Surrogate-model predictions

* rhombohedral NaHoS2(10-11) deposited on rhombohedral RbTmO2(10-14): surrogate r²SCAN+rVV10 interface separation energy 0.73 J m⁻²
* I4/mcm Mo5Si3(101) on Pm-3m YbIn(111): surrogate r²SCAN+rVV10 interface separation energy 2.78 J m⁻²
* cubic Cu3TaTe4(100) deposited on cubic MgO(100): surrogate r²SCAN+rVV10 interface separation energy 0.61 J m⁻²
* hexagonal Ti3Se4(10-10) deposited on tetragonal InBi(001): surrogate r²SCAN+rVV10 interface separation energy 0.82 J m⁻²
* hexagonal Tm(0001) deposited on orthorhombic Ru5Si3(110): surrogate r²SCAN+rVV10 interface separation energy 4.35 J m⁻²
* cubic LaSn3(100) deposited on trigonal BaMg2Sb2(10-11): surrogate r²SCAN+rVV10 (remark: this method failed a lab check: work of separation) interface separation energy 0.98 J m⁻²
* cubic Y2C3(100) deposited on cubic Ta(110): surrogate r²SCAN+rVV10 interface separation energy 3.22 J m⁻²
* P213 PdGa(110) on Fm-3m CaSe(100): surrogate r²SCAN+rVV10 (remark: this method failed a lab check: work of separation) interface separation energy 1.04 J m⁻²